{"formula": "amorphous In76Al18Bi6 oxynitride with 29% N", "xc": "ML-r2SCAN", "remark": "a learned potential made the glass", "static relative permittivity": 17.9}